A fitted model's guesses for real and hypothetical materials.

[ML-r2SCAN] hexagonal Y2ScMg6 [P6/mmm]: LSPR quality factor −ε′/ε″ (λ = 633 nm) = 0.6
[ML-r2SCAN] Sc2TcSi2 [C2/m]: LSPR quality factor −ε′/ε″ (λ = 633 nm) = 0.0